Calculated results with some random noise added

approximate HSE06 run on monoclinic HfO2 (P21/c), Y on Hf's site next to interstitial F (remark: Y_Hf–F_i can rearrange into a lower defect; F_i can rearrange into a lower defect) finished: pairing energy for (Y_{Hf}–Fᵢ)²⁻ from Y_{Hf}⁻ + Fᵢ⁻ (isolated defects minus complex) = 0.63 eV